Machine-learning estimates, not calculations

Within ML-predicted hybrid DFT (HSE06), F on O's site next to interstitial vanadium (V, which isn't a vacancy) in HfO2 (Pca21) is found to have a complex binding energy (positive if bound) for (F_O–vanadium_i)• formed from F_O• + vanadium_i× of 0.08 eV.
Within ML-estimated hybrid DFT (HSE06), the complex formed by oxygen in an interstitial position and beryllium on the gallium site in GaN is found to have a complex binding energy (positive if bound) for (Be_Ga–O_i)• formed from Be_Ga× + O_i• of 1.66 eV.
Fe migration by the vacancy mechanism in SiC (P63mc) (4H, on Si's site, paired with a vacancy of Si, charge -2) was studied in ML-predicted DFT (r2SCAN), where its migration barrier equals 3.76 eV.
Within surrogate hybrid DFT (HSE06), the complex formed by iron in an interstitial position and chromium in an interstitial position in Si is found to have a complex binding energy (positive if bound) for (Cr_i–Fe_i)× formed from Cr_i× + Fe_i× of 0.56 eV.
The complex formed by lithium on the silicon site and calcium on the silicon site in β-Si3N4 (P63/m) was studied in ML-hybrid DFT (HSE06) (remark: shallow levels aren't counted), where its (−/2−) defect level below the bottom of the conduction band equals 3.53 eV.
Within ML-predicted hybrid DFT (HSE06), Y on Al's site next to interstitial Be in alpha-Al2O3 (R-3c) (remark: shallow levels aren't counted) is found to have a (−/2−) defect level above the top of the valence band of 8.07 eV.
Within ML-predicted hybrid DFT (HSE06), the complex formed by molybdenum on the zirconium site and barium on the zirconium site in monoclinic ZrO2 (P21/c) is found to have a complex binding energy (positive if bound) for (Ba_Zr–Mo_Zr)′ formed from Ba_Zr′′ + Mo_Zr• of 0.66 eV.
Within ML-hybrid DFT (HSE06), the complex formed by lithium in an interstitial position and hafnium on the boron site in h-BN is found to have a complex binding energy (positive if bound) for (Hf_B–Li_i)• formed from Hf_B× + Li_i• of 1.15 eV.
Within ML-hybrid DFT (HSE06), the complex formed by fluorine in an interstitial position and niobium on the molybdenum site in molybdenite (MoS2) (P63/mmc) is found to have a complex binding energy (positive if bound) for EF = Ev + Eg/2 of -0.34 eV.
Within surrogate hybrid DFT (HSE06), the complex formed by copper in an interstitial position and carbon on the oxygen site in ZnO (remark: shallow levels aren't counted) is found to have a (4+/2+) defect level above the top of the valence band of 0.06 eV.
Within surrogate DFT (r2SCAN), diffusion of germanium-site phosphorus via germanium vacancies in Ge (q = -1) is found to have a migration barrier of 1.43 eV.
Within ML-hybrid DFT (HSE06), the complex formed by potassium in an interstitial position and an arsenic-site vacancy in GaAs (remark: shallow levels aren't counted) is found to have a (0/2−) defect level above the top of the valence band of 1.27 eV.
The complex formed by fluorine in an interstitial position and tin on the silicon site in zircon-type HfSiO4 was studied in ML-predicted hybrid DFT (HSE06), where its complex binding energy (positive if bound) for neutral defects equals 0.51 eV.
Within ML-predicted hybrid DFT (HSE06), the complex formed by iodine on the oxygen site and boron on the silicon site in α-quartz SiO2 is found to have a complex binding energy (positive if bound) for (B_Si–I_O)••• formed from B_Si• + I_O•• of 3.1 eV.
Within ML-estimated hybrid DFT (HSE06), interstitial Co next to interstitial O in β-Ga2O3 (C2/m) is found to have a complex binding energy (positive if bound) for neutral defects of 2.38 eV.
Within surrogate hybrid DFT (HSE06), the complex formed by zinc on the cadmium site and tin on the cadmium site in CdTe is found to have a complex binding energy (positive if bound) for (Sn_Cd–Zn_Cd)•• formed from Sn_Cd•• + Zn_Cd× of 0.09 eV.
Mo on In's site next to interstitial Cu in bixbyite In2O3 (Ia-3) was studied in estimated hybrid DFT (HSE06), where its complex binding energy (positive if bound) for (Mo_In–Cu_i)•••• formed from Mo_In••• + Cu_i• equals -0.93 eV.
Within estimated hybrid DFT (HSE06), the complex formed by manganese in an interstitial position and sulfur on the arsenic site in zinc blende BAs is found to have a complex binding energy (positive if bound) for (S_As–Mn_i)′ formed from S_As′ + Mn_i× of 0.96 eV.
The complex formed by yttrium on the lanthanum site and gallium on the lanthanum site in hexagonal La2O3 (P-3m1) was studied in estimated hybrid DFT (HSE06) (remark: shallow levels aren't counted), where its (0/2−) defect level above the top of the valence band equals 4.37 eV.
Within surrogate hybrid DFT (HSE06), C on N's site next to Cu on Si's site in Si2N2O (Cmc21) is found to have a complex binding energy (positive if bound) for (C_N–Cu_Si)• formed from C_N• + Cu_Si× of 2.19 eV.
Within ML-hybrid DFT (HSE06), the complex formed by tungsten on the zirconium site and aluminum on the hafnium site in monoclinic HfZrO4 (Pc) (alloy with ordered site occupancy) (remark: shallow levels aren't counted) is found to have a (−/2−) defect level below the bottom of the conduction band of 0.66 eV.
Gallium hopping between interstitial positions in garnet Y3Al5O12 (q = -1) was studied in estimated hybrid DFT (HSE06), where its migration barrier equals 0.67 eV.